# Estimates from a network trained on simulations for possibly hypothetical materials (not calculations)

## AgAuF<sub>4</sub>(100)/GaAs(100), coincidence cell 2
ML-r²SCAN+rVV10 results
remark: this method failed a lab check
W<sub>sep</sub>: 1.96 J m-2